WCsO₃F in P6̄, #174 | ML-r2SCAN | ΔEf: -2.59 eV/atom
cobalt gallium tin germanide (Co₂GaSnGe) in P3m1, #156, neutral V_Sn defect, Sn-rich | ML-r2SCAN | energy of formation: 0.99 eV